Formula	Functional	Electron injection barrier [eV]
Pb (111)/Zr-terminated SrZrO3 (010)	ML-r2SCAN+rVV10 with HSE06 band edges	1.95